Within ML-HSE, HfSiAg2Bi2O8 (Fmmm, No. 69) is found to have an ion-clamped dielectric constant of 4.85.